AsFeSi3 in P4/nmm, no. 129, (100) surface plane | an ML model of the study of adsorption in HSE06 (starting from r2SCAN's structures) | adsorption energy of H by HSE06 -0.60 eV
Li4SrSb2 in R-3m, (10-14) surface | an ML model of the study of adsorption in HSE06+D4 (starting from r2SCAN's structures) | adsorption energy of S by HSE06+D4 -0.95 eV